{"compound": "titanium(II) sulfide (TiS)", "space_group": "P-6m2", "system": "(21-30)-oriented surface", "method": "ML-r2SCAN", "E_surf [J/m2]": 1.81}
{"compound": "BiY3V4", "space_group": "Cmmm", "system": "(010) surface", "method": "ML-r2SCAN+rVV10", "E_surf [J/m2]": 0.93}
{"compound": "TaNb2O6(31-1) surface", "space_group": "C2/m", "method": "ML-r2SCAN+rVV10", "E_surf [J/m2]": 1.23}
{"compound": "Hf3O4Nb(20-1) surface", "space_group": "C2/m", "method": "ML-r2SCAN", "E_surf [J/m2]": 1.44}
{"compound": "AuSn(211) surface", "space_group": "Pnma", "method": "ML-r2SCAN", "E_surf [J/m2]": 0.57}
{"compound": "ordered CaTe0.8Se0.2(01-18) surface", "space_group": "R3m", "method": "ML-r2SCAN+rVV10", "E_surf [J/m2]": 0.45}
{"compound": "EuAg4Ga(111) surface", "space_group": "Cmmm", "method": "ML-r2SCAN", "E_surf [J/m2]": 0.94}
{"compound": "Cs2TaNiSe4(100) surface", "space_group": "Fddd", "method": "ML-r2SCAN", "E_surf [J/m2]": 0.11}